Compound  Theory  Remark  Static dielectric constant
melt-quenched amorphous Zr0.59W0.41O2.41  ML-r2SCAN  a learned potential made the glass  16.2
melt-quenched amorphous Si–C–N (47 at.% Si, 19 at.% C and 34 at.% N, mass density 1.986 g cm⁻³)  ML-r2SCAN  a learned potential made the glass  8.0
melt-quenched amorphous Si-C-H-N (18 at.% C, 14 at.% H and 13 at.% N, balance Si, mass density 2.000 g cm⁻³)  ML-r2SCAN  a learned potential made the glass  10.6
melt-quenched amorphous Ge0.23Te0.41Se0.18S0.18  ML-r2SCAN  a learned potential made the glass  14.4